Rough figures, taken from calculations and perturbed at random.

System: Sn migration by the interstitial mechanism in InGaZnO4 (P2/m, ordered crystalline, charge +2) (remark: r2SCAN's barrier changed by -0.48 eV from the smaller supercell to the larger, so it may not be converged in the cell's size; In r2SCAN a form with the displaced host atom further from the guest, or the host further rearranged, lies up to 0.3 eV below the lowest compact form); functional: approximate r²SCAN; upper bound on the migration barrier (in all three dimensions): 2.49 eV.
The approximate HSE06 prediction for the binding energy (positive if they attract) (Fermi level at the conduction band's bottom) of the (Hf_Zr + Si_Zr) complex in m-zirconia (remark: some electrons of Hf_Zr–Si_Zr(-2) may be the host's own; some electrons of Si_Zr(-2) may be the host's own) is about 0.2 eV.
Property: binding energy (positive if they attract) (between neutral defects); system: B on Si's site next to Sn on Ge's site in zinc-blende SiGe (F-43m, an ordered alloy) (remark: B_Si–Sn_Ge(-1) can rearrange into a lower defect; B_Si(-1) can rearrange into a lower defect; Sn_Ge(0) can rearrange into a lower defect); approximate HSE06 value: about 0.4 eV.
The approximate r2SCAN with HSE06 band edges value of the hole barrier for the TaSn₂/GaAs (100) metal-semiconductor junction (remark: this method failed its lab check) is 1.11 eV.
Note on the (C_O + C_O) complex in bixbyite indium oxide (remark: C_O–C_O(+8) is lower with its parts further apart; C_O–C_O(+8) may not be converged; C_O–C_O(+6) may not be converged; a level of C_O–C_O may be missing): transition level above valence band (+8/+6) with approximate HSE06 is 0.5 eV.
